RbAsP2O8(01-12) slab (P-3), from the bulk band edges by ML-r²SCAN -> valence band maximum below the vacuum level 8.68 eV
C3H3N3S3(01-2) slab (P-1), from the bulk band edges by ML-HSE06 -> valence band maximum below the vacuum level 6.36 eV
RbPSe6 (Pca21), (100) surface, from the bulk band edges by ML-HSE06 -> valence band maximum below the vacuum level 5.84 eV
Na2Mn2NiH6(100) slab (Pnma), from the bulk band edges by ML-r²SCAN -> valence band maximum below the vacuum level 3.30 eV